Approximate values from a learned model for real and hypothetical materials (not calculations).

Calculations on the GaN/a-Ta0.7Sc0.3O2.2 interface with ML-r²SCAN with hybrid band edges (remark: a learned potential made the glass; this method failed a lab check) yield an electron barrier of 1.51 eV. With ML-r²SCAN with hybrid band edges, we obtain for the GaN/a-Hf0.6Pr0.4O1.8 interface (remark: a learned potential made the glass; this method failed a lab check; 4f levels left out) an electron barrier of 1.78 eV. Calculations on the GaAs/a-Al2Ti2O7 interface with ML-r²SCAN with hybrid band edges (remark: a learned potential made the glass; this method failed a lab check) yield an electron barrier of 1.06 eV. Calculations on the 4H-SiC/a-Hf0.5Zr0.5O1.45N0.36 interface with ML-r²SCAN with hybrid band edges (remark: a learned potential made the glass; this method failed a lab check) yield an electron barrier of 0.05 eV.